Predictions of a model fitted to DFT (not simulated directly)

Compound; Symmetry; System; Functional; Remark; Result
germanium-arsenic-antimony-sulfur glass (51 at.% Ge, 14 at.% As, 4 at.% Sb and 31 at.% S); -; -; ML-r2SCAN+rVV10; a learned potential made the glass; per-atom formation energy -0.04 eV/atom
Ba4O3(OH)2; P-3m1; -; ML-r2SCAN+D4; -; static dielectric constant ε0 23.5
Sc₃InN; #221; -; ML-GGA-PBEsol; -; shear modulus of elasticity 90 GPa
Al3Mo2Pd6O5; Cmm2; O migration by the interstitial mechanism, path: the easiest; ML-r2SCAN on a learned potential's paths; -; migration energy barrier 1.29 eV